Output of a DFT surrogate (not calculations).

Calculations on V3B2 on 3C-SiC(001) with ML-r²SCAN yield an interfacial energy σ of 2.39 J/m².

Calculations on ZrSi on c-BN(110) with ML-r²SCAN yield an interfacial energy σ of 3.00 J/m².

With ML-r²SCAN, we obtain for FeNi3 on ZnO(10-10) an interfacial energy σ of 2.27 J/m².

With ML-r²SCAN, we obtain for WB deposited on AlGaAs2(001) an interfacial energy σ of 2.03 J/m².